Machine-learning estimates, not calculations

ML-predicted r²SCAN+rVV10 run on hexagonal LaCu₂(0001)/tetragonal BaSe₃(101) (remark: this method failed a lab check: work of separation) finished: work per unit area to separate the interface into two free surfaces = 3.32 J m-2
ML-predicted r²SCAN+rVV10 run on hexagonal Zr(10-10)/rhombohedral AgScO₂(01-12) (remark: this method failed a lab check: work of separation) finished: work per unit area to separate the interface into two free surfaces = 3.13 J m-2
ML-predicted r²SCAN+rVV10 run on cubic TbHg(100)/tetragonal Ta₂B(001) finished: work per unit area to separate the interface into two free surfaces = 3.48 J m-2
ML-predicted r²SCAN+rVV10 run on hexagonal LaGa₂(10-11)/rhombohedral Sb₂Te₃(0001) (remark: this method failed a lab check: work of separation) finished: work per unit area to separate the interface into two free surfaces = 0.78 J m-2
ML-predicted r²SCAN+rVV10 run on Fm-3m ErAs(100) on Pm-3m ScPt3(111) finished: work per unit area to separate the interface into two free surfaces = 2.46 J m-2
ML-predicted r²SCAN+rVV10 run on cubic KCl(100)/tetragonal BPO₄(100) finished: work per unit area to separate the interface into two free surfaces = 0.19 J m-2
ML-predicted r²SCAN+rVV10 run on NiAl(110) bonded to Al₂O₃(01−12) (corundum structure) (remark: this method failed a lab check: a work of adhesion's change between two substrates) finished: reversible work per unit area to separate the interface into two free surfaces = 1.19 J m-2
ML-predicted r²SCAN+rVV10 run on cubic TiIr₃(111)/perovskite YCrO₃(110) (remark: this method failed a lab check: work of separation) finished: work per unit area to separate the interface into two free surfaces = 2.27 J m-2